# A fitted model's guesses

## ScNiBC (space group #129)
ML-r²SCAN results
shear modulus: 109 GPa